These calculated values have been blurred a little, so none is exact

Task: estimate the approximate HSE06 result for C on N's site in h-BN.
Answer: transition level above valence band (+1/0) -0.47 eV

Task: estimate the approximate HSE06 result for F on O's site next to a vacancy of Ga in β-Ga2O3.
Answer: +1/0 charge-state transition energy above the VBM 0.96 eV

Task: estimate the approximate HSE06 result for a complex of Al at a Hf site and Ta in place of one Hf atom in HfO2 in Pca21 (remark: some electrons of Al_Hf–Ta_Hf(-5) may be the host's own; Al_Hf–Ta_Hf(-5) may not be converged; some electrons of Al_Hf–Ta_Hf(-6) may be the host's own; Al_Hf–Ta_Hf(-6) may not be converged).
Answer: position of the -5/-6 level above the VBM 6.07 eV

Q: What does approximate HSE06 give for Ta substituting for Hf and substitutional Ga on the Hf site on neighbouring sites in Hf0.5Zr0.5O2 in hafnia's polar orthorhombic form, with Hf and Zr in alternate (001) planes?
A: The transition level above valence band (0/-1) is 4.75 eV.